Formula; Space group; Case; Theory; Surface energy [J/m²]
Ti6Fe5Ir; Immm; (101) surface; ML-r2SCAN; 2.55
PdCuC(01-12) slab; P-3; -; ML-r2SCAN; 1.05
Sc3HfO(110) slab; Cm; -; ML-r2SCAN; 1.52
Ti3Se2(103) slab; I4/mmm; -; ML-r²SCAN+D4; 1.18
Ga2Ge2S7(010) slab; Cmc2_1; -; ML-r2SCAN; 0.07
Zr3SnC; Cmcm; (010) surface; ML-r2SCAN; 1.67
cesium fluorosulfite(10-1) slab; P2_1/m; -; ML-r²SCAN+rVV10; 0.21
YSc2Se(010) slab; Cmcm; -; ML-r2SCAN; 0.97
TiNi2; I4/mmm; (114) surface; ML-r2SCAN; 2.35
K2In5Ag3Mg2Hg2Se14(20-1) slab; P2_1; -; ML-r2SCAN; 0.34
potassium pentafluorotellurate(100) slab; Pnma; -; ML-r²SCAN+rVV10; 0.24
V6Ge2C(10-11) slab; P-3m1; -; ML-r2SCAN; 2.41